Estimated by a model fitted to DFT

Crystal  Method  Remark  Work of separation [J/m2]
Pnma Ru2Si(010) on P42/mnm MgF2(101)  surrogate r²SCAN+rVV10  this method failed a lab check: work of separation  0.65